Neural-network predictions (not calculations):

We ran ML-r2SCAN on LaCuGe in P63/mmc and found that its ωp is 1.83 eV.
When Sr(HSeO3)2 in P-1 is calculated with ML-HSE06, the estimated electronic band gap is 5.88 eV.
We ran ML-r2SCAN on NdSeF in P63/mmc and found that its CBM effective mass is 0.42 m_e.
When Sr(111) on an Y2SiO5(001) substrate is calculated with ML-r2SCAN+rVV10 with HSE06 band edges, the barrier height ΦBn is 1.75 eV.
When MnPtO3 in R3c is calculated with ML-r2SCAN+U, the compression modulus is 196 GPa.
When Ir(001) on a W2C(101) substrate is calculated with ML-r2SCAN+rVV10 (remark: this method failed a lab check), the reversible work per unit area to separate the interface into two free surfaces is 5.20 J m⁻².
When a film of cubic TiN(100) on orthorhombic ZrGeTe4(010) is calculated with ML-r2SCAN+rVV10 (remark: this method failed a lab check), the work per unit area to separate the interface into two free surfaces is 0.64 J m⁻².
When Na2B2SeS3 in C2 is calculated with ML-r2SCAN, the isotopically pure average lattice thermal conductivity at 300 K (r2SCAN, BTE) is 1.31 W m⁻¹ K⁻¹.
When a film of hexagonal LaCu2(10-11) on trigonal CaMg2As2(0001) is calculated with ML-r2SCAN+rVV10 (remark: this method failed a lab check), the work per unit area to separate the interface into two free surfaces is 1.32 J m⁻².
We ran ML-r2SCAN+U on P4Mo5O25 in I-4 (remark: without LO-TO splitting) and found that its ω_max(Γ) is 1191 1/cm.
When DyNi9Pt2Rh in P4/mbm is calculated with ML-r2SCAN, the E_form is -0.20 eV/atom.
We ran ML-G0W0 with spin-orbit coupling on sodium orthovanadate in R3c and found that its estimated electronic band gap is 6.93 eV.